A fitted model's guesses for known or invented materials (not first-principles results):

At the ML-r2SCAN+rVV10 with HSE06 band edges level, a film of monoclinic bismuth disulfide (101̄) on cubic sodium bromide (100) shows a valence band step from the substrate to the film of 1.45 eV.
According to ML-r²SCAN, Ta₂Nb₃Re₅ (space group P3̄m1) has an elastic shear modulus of 145 GPa.
According to ML-r²SCAN, Mn₄Au₅Hf₃ (space group P3m1) has an elastic shear modulus of 44.0 GPa.
According to ML-HSE06+SOC, the AlₓGa₁₋ₓAs (x = 0.4375)/indium arsenide interface, (001) orientation, at the in-plane lattice constant of GaAs (remark: this method failed a lab check) has a conduction band step from the first layer to the second layer of -0.97 eV.
At the ML-r²SCAN level, CrMnRhSi (space group F4̄3m) shows an enthalpy of formation of -0.48 eV/atom.
According to ML-r2SCAN+rVV10, a zinc-blende aluminum antimonide (111)B/orthorhombic AlGaN₂(100) [wurtzite (11-20)] junction (remark: this method failed a lab check) has a W_sep of 1.64 J m⁻².
According to ML-r²SCAN, Re₂AtC₈ClO₈ (space group P2₁/m) has an electronic part of the relative permittivity (εel) of 3.30.
According to ML-r2SCAN+rVV10, lead(001) on top of calcium fluoride (111) (fluorite structure) (remark: this method failed a lab check) has a W_sep of 0.24 J m⁻².
According to ML-r²SCAN, W₀.₅₆Ir₀.₃₈Al₀.₀₆ metallic glass (remark: a learned potential made the glass) has a gravimetric density of 16.49 g cm⁻³.
According to ML-r²SCAN, amorphous Zr82Hf18 oxide (remark: a learned potential made the glass) has a zero-frequency dielectric constant of 23.4.
At the ML-r2SCAN+rVV10 with HSE06 band edges level, Sᵢ in ZrAl₂P₄Se₆S₈ (space group Pm) (in the growth limit that most favours this defect) (remark: further charges may be stable) shows a formation energy ΔEf with the Fermi level at the center of the bandgap of 0.90 eV.
At the ML-r²SCAN level, Fe₀.₇₂Zr₀.₁₆Ta₀.₁₂ metallic glass (remark: a learned potential made the glass; the modulus is about 15% above a fully relaxed glass's) shows an elastic modulus (E) of 124 GPa.
According to ML-r2SCAN+rVV10, RbBa₂BiTe (space group Pnma) has an effective mass of electrons of 0.30 mₑ.
At the ML-r²SCAN level, the interchange of one Cu atom and one Au atom in TiCu₄Au (space group F4̄3m) (charge: 0) shows an energy required to interchange two atoms on nearby lattice sites of 0.28 eV.
At the ML-r²SCAN level, La₂TiSi₂S₆O₃ (space group P2₁2₁2₁) shows an effective mass (holes) of 2.27 mₑ.
At the ML-r²SCAN level, a (100) slab of Zr₃W₃N (space group Fd3̄m) shows a r²SCAN ΔE_ads(H) of -1.20 eV.
According to ML-GGA-PBEsol, ZrPd₈ (space group I4/mmm) has a ρ(300 K) of 9.6 μΩ-cm.
At the ML model of a learned potential level, a-As₀.₅₅Si₀.₃₆Sb₀.₀₉ shows a specific mass of 4.17 g cm⁻³.
According to ML-r²SCAN, the (110) surface of CdInAlS4 (space group I-4) has a surface formation energy of 0.61 J m⁻².
According to ML-r²SCAN, Al₂Si (space group P3̄m1) has an incompressibility of 91 GPa.
According to ML-r²SCAN, amorphous SiO₂/HfO₂ with a mixed-oxide dipole layer (75% Sc, 25% B) (remark: a learned potential made the glass; this method failed a lab check; the HfO2 is largely crystalline) has a Vth change of -0.127 V.
According to ML-r²SCAN, Ti3Ir2Ga3 (space group P-62m) has an elastic shear modulus of 82 GPa.
At the ML-r²SCAN level, MnAu₃Al₂ (space group Cmmm) shows a Drude plasma frequency of 5.54 eV.
At the ML-r²SCAN level, a crystalline WZrN₂ gate electrode on a-ZrO₂ (remark: a learned potential made the glass; this method failed a lab check) shows an EWF of 4.16 eV.